ML-HSE06 + spin-orbit coupling gives the InxGa1−xAs (x = 0.0625)/Al0.0625Ga0.9375As0.4375P0.5625 heterojunction, strained to GaAs (001) (remark: this method failed a lab check) a valence band offset of In0.0625Ga0.9375As with respect to Al0.0625Ga0.9375As0.4375P0.5625 of 0.22 eV.
ML-r2SCAN+rVV10 predicts that In(101)/B-terminated ScB2(11−21) (remark: this method failed a lab check) has an interfacial work of separation of 1.95 J/m².